Machine-learning estimates, not calculations

Q: What does ML-estimated HSE06 hybrid DFT give for Si-site Sc paired with Si-site Se (Sc_Si–Se_Si) in 4H-SiC (remark: shallow levels aren't counted)?
A: The acceptor ionization energy (0/−1) is 2.58 eV.

Task: estimate the estimated HSE06 hybrid DFT result for O-site As paired with O-site F (As_O–F_O) in monoclinic HfO2 (P21/c).
Answer: binding energy of the complex ((As_O-F_O) (q = +6) from As_O (q = +5) + F_O (q = +1), positive = bound) -0.76 eV